Estimates, from a fitted model

ML-estimated band-gap energy [eV]:
Mg0.12Zn1.88TaN3 | 2.67
CdEr0.5Ho1.5O4 (space group Fd-3m) | 4.11
KO8Ta3 | 4.08
Cu4Pd7S16 | 0.56
Tb0.6Gd2.4Mg0.5SiS7 | 2.69
FeSb1.85In0.15Te | 0.28
AgBaGdS3 | 2.54
Sn0.85Hf0.15Se2 | 1.05